Machine-learning estimates for real and hypothetical materials.

formula & symmetry & method & electron work function [eV] \\
\hline
rhombohedral NbVZn$_4$(11-20) surface & #161 & ML-DFT (r2SCAN) & 4.5 \\
rhombohedral SrCe$_8$Mg$_7$Ga$_8$(01-12) surface & #148 & ML-DFT (r2SCAN) & 3.0 \\